C15H10Cl2O in #2 was studied in ML-HSE06 hybrid DFT, where its estimated E_g equals 3.46 eV.